Estimated by a model fitted to DFT

P6/mmm CoSn(0001) on P63/mmc Ti3SiC2(0001) by ML-r2SCAN+rVV10 → separation work 4.72 J/m^2
I4/mcm Cr5B3(101) on P63/mmc Hf(10-11) by ML-r2SCAN+rVV10 → separation work 5.23 J/m^2
NbIr3 (110) with a Cu (111) overlayer by ML-r2SCAN+rVV10 → separation work 3.98 J/m^2
BeSiN2 (010) with a ZrGeO4 (001) overlayer by ML-r2SCAN+rVV10 → separation work 3.07 J/m^2
Ru (0001) on top of Si-terminated Mo5Si3 (110) by ML-r2SCAN+rVV10 (remark: this method has passed no lab check, and failed one on pairs that react) → ideal work of separation (W_sep) 4.43 J/m^2
Pm-3m YMg(111) on Fd-3m NdMg2(111) by ML-r2SCAN+rVV10 → separation work 1.87 J/m^2
Ti (0001) on top of Y2Si2O7 (111) by ML-r2SCAN+rVV10 (remark: this method failed a lab check: a work of adhesion's change between two substrates) → ideal work of separation (W_sep) 2.25 J/m^2
Zr3GeO8 (001) with a HfGeO4 (001) overlayer by ML-r2SCAN+rVV10 → separation work 3.15 J/m^2
CaZn2As2 (0001) with a TaB2 (0001) overlayer by ML-r2SCAN+rVV10 (remark: this method failed a lab check: work of separation) → separation work 2.57 J/m^2
CoAsS (010) with a WO3 (001) overlayer by ML-r2SCAN+rVV10 → separation work 0.89 J/m^2
LuRh2 (100) with a MgCu2 (100) overlayer by ML-r2SCAN+rVV10 → separation work 3.33 J/m^2
Ti2AlC (0001) with a TiSb2 (112) overlayer by ML-r2SCAN+rVV10 → separation work 3.37 J/m^2
I4/mcm Fe2B(101) on I41/amd Sn(101) by ML-r2SCAN+rVV10 → separation work 2.56 J/m^2
RuTe2 (100) with a cubic TaN (100) overlayer by ML-r2SCAN+rVV10 (remark: this method failed a lab check: work of separation) → separation work 1.97 J/m^2
InGaN2 (010) [wurtzite (10-10)] with a RbBr (100) overlayer by ML-r2SCAN+rVV10 → separation work 0.45 J/m^2
I-42d CaGeN2(110) on 4H SiC(10-10) by ML-r2SCAN+rVV10 → separation work 2.16 J/m^2
SrTiO3 (100) with a ScRh3 (111) overlayer by ML-r2SCAN+rVV10 (remark: this method failed a lab check: work of separation) → separation work 1.85 J/m^2
monoclinic Al2O3 (100) with a Pt (100) overlayer by ML-r2SCAN+rVV10 (remark: this method failed a lab check: work of separation) → separation work 0.82 J/m^2
ThCu2P2 (0001) with an YRh2 (111) overlayer by ML-r2SCAN+rVV10 (remark: this method failed a lab check: work of separation) → separation work 2.35 J/m^2
MgGeP2 (110) with an YOF (0001) overlayer by ML-r2SCAN+rVV10 → separation work 0.42 J/m^2
RaF2 (111) with a HgF2 (111) overlayer by ML-r2SCAN+rVV10 → separation work 2.78 J/m^2
P63/mmc Zr(0001) on F-43m AlSb(111)A by ML-r2SCAN+rVV10 (remark: this method failed a lab check: work of separation) → separation work 2.44 J/m^2
rhombohedral InSe (0001) with a BaZnO2 (10-10) overlayer by ML-r2SCAN+rVV10 → separation work 0.4 J/m^2
MgF2 (100) with a Ti (10-10) overlayer by ML-r2SCAN+rVV10 (remark: this method failed a lab check: work of separation) → separation work 1.33 J/m^2